Task: estimate the ML-r2SCAN on a learned potential's paths result for migration of the phosphorus vacancy in SnTi₄C₂P in C2/m, #12 (path: the easiest).
Answer: migration barrier 2.6 eV

Task: estimate the ML-r²SCAN result for HfKFrO₃ in Cmcm, #63.
Answer: static permittivity 12